Approximate values: calculated results with some random noise added.

Using approximate r2SCAN+rVV10 with HSE06 band edges, we find that the ΔE_v (Sc2O3 relative to ScNbO4) for Ia-3 Sc2O3(100) on P2/c ScNbO4(010) is about 0.2 eV.
Evaluating the ΔE_v (AlF3 relative to In6WO12) for AlF3(0001) deposited on In6WO12(0001) with approximate r2SCAN+rVV10 with HSE06 band edges gives about -3.15 eV.
If you need the ΔE_v (InSe relative to Rb2S5) for rhombohedral InSe(0001) deposited on Rb2S5(001), approximate r2SCAN+rVV10 with HSE06 band edges gives -0.15 eV.
The value we adopt for the approximate r2SCAN+rVV10 with HSE06 band edges ΔE_v (PbS relative to Ba2BiSbO6) of PbS(100) deposited on Ba2BiSbO6(01-12) is 0.62 eV.
Evaluating the ΔE_v (ZnS relative to InAs) for cubic ZnS(110) deposited on InAs(110) with approximate r2SCAN+rVV10 with HSE06 band edges gives -1.28 eV.
Approximate r2SCAN+rVV10 with HSE06 band edges ΔE_v (NaHoS2 relative to Mg2Si) for R-3m NaHoS2(0001) on Fm-3m Mg2Si(111) (remark: 4f levels left out): -2.01 eV.
